At the ML-r2SCAN level, ordered Cd₀.₂Zn₀.₈Te (space group No. 119) shows a bulk modulus of 47.3 GPa.